Ag10H8Cl2N2S2Sn [C2/c, No. 15] by ML-r²SCAN+rVV10 => distance to the next conduction band 0.6 eV
Sr4EuScTi4O15 [Cmmm] by ML-r²SCAN => distance to the next conduction band 0.3 eV
C11H14INO2 [P-1, No. 2] by ML-r²SCAN+rVV10 => distance to the next conduction band 0.1 eV
C12H8Cl2N2O4S [P-1, No. 2] by ML-r²SCAN+rVV10 => distance to the next conduction band 0.0 eV
Pd2Ba2IBrN2O2 [I4/mmm, No. 139] by ML-r²SCAN => distance to the next conduction band 0.3 eV
Ag2Nb4O11 [R-3c] by ML-r²SCAN => distance to the next conduction band 0.0 eV
C30H36B2O4 [P-1] by ML-r²SCAN+rVV10 => distance to the next conduction band 0.4 eV
Cs2V2O6·H2O [Pbcm, No. 57] by ML-r²SCAN => distance to the next conduction band 0.0 eV
C22H18N4O6 [P-1, No. 2] by ML-r²SCAN+rVV10 => distance to the next conduction band 0.2 eV
SrYO2Br [Cmcm] by ML-r²SCAN+rVV10 => distance to the next conduction band 0.7 eV
BaMgPO4F [C2/c, No. 15] by ML-r²SCAN => distance to the next conduction band 1.0 eV
C5H7Nb3O3 [P21/c, No. 14] by ML-r²SCAN+rVV10 => distance to the next conduction band 0.0 eV
CdCaBr4 [C2221, No. 20] by ML-r²SCAN+rVV10 => distance to the next conduction band 0.8 eV
CaMgNbO4F [C2/c, No. 15] by ML-r²SCAN => distance to the next conduction band 0.1 eV
ThBa4P4 [P42/nmc, No. 137] by ML-r²SCAN+rVV10 => distance to the next conduction band 0.1 eV
CsKHfO3 [Cmcm] by ML-r²SCAN => distance to the next conduction band 1.0 eV
C7H13I3HgN2 [C2, No. 5] by ML-r²SCAN+rVV10 => distance to the next conduction band 0.4 eV
Rh3LiAg2I12 [R-3m, No. 166] by ML-r²SCAN => distance to the next conduction band 0.0 eV
Sn2AuCs5 [R-3m, No. 166] by ML-r²SCAN+rVV10 => distance to the next conduction band 0.3 eV
Hf4H4Mo2N2O6 [P-1, No. 2] by ML-r²SCAN+rVV10 => distance to the next conduction band 0.4 eV
Al2Sr2FrF11 [I4/mmm, No. 139] by ML-r²SCAN => distance to the next conduction band 1.2 eV
Rb3SbO4 [I-42m, No. 121] by ML-r²SCAN+rVV10 => distance to the next conduction band 3.3 eV
ZnMg7Li4Rb4P8 [P-1, No. 2] by ML-r²SCAN+rVV10 => distance to the next conduction band 0.3 eV
W3Te4Se2 [P-6m2, No. 187] by ML-r²SCAN+rVV10 => distance to the next conduction band 0.6 eV
Ta2Ni4O9 [Pbcn, No. 60] by ML-r²SCAN => distance to the next conduction band 0.0 eV
HoTlTe2 [R-3m, No. 166] by ML-r²SCAN+rVV10 => distance to the next conduction band 0.5 eV
AlSi8C8N [P3m1, No. 156] by ML-r²SCAN+rVV10 => distance to the next conduction band 0.4 eV
CaSbO2I [Cmcm, No. 63] by ML-r²SCAN+rVV10 => distance to the next conduction band 0.4 eV
SnPbBr4 [C2/m] by ML-r²SCAN+rVV10 => distance to the next conduction band 0.8 eV
MoErO4F [P21/c, No. 14] by ML-r²SCAN => distance to the next conduction band 0.0 eV
SnInBaH [Immm, No. 71] by ML-r²SCAN+rVV10 => distance to the next conduction band 0.5 eV
ZnIn2O4 [P-62m] by ML-r²SCAN => distance to the next conduction band 2.2 eV